Estimates, from a fitted model

compound | ML-estimated average volume per atom [Å³]
Nd3Si2Se8Br = 25.6
CrO4 = 15.02
CuSn2La5S5O7 (Pnma) = 18.47
IrCuEu2O6 = 12.07
HoSeI = 34.0
Al2Rb2P2S9 (Pmn2_1) = 26.0
Sn2B3SbH6O7 = 12.34
Ba2N2O7F2 = 14.60
Mo3W3Ag2O16 = 12.00
BaCoF5 = 14.21
CuHoGe2 = 18.02
Bi2Dy = 29.1
Sn9S2 = 26.7
Na2B3AsO8 = 10.99
WC3ICsS2F6 = 20.4
NbErSr2O6 = 13.92
NbGaIn = 18.60
Sn23Fe6Lu7 = 21.7
Os2Sn2Tm (I4/mmm) = 20.0
B4H4Na2O9 = 9.52
EuH3S3 = 16.44
Rb3B2AsO11 = 15.77
CuNa2CsO3 = 16.98
Al2NiSb = 17.68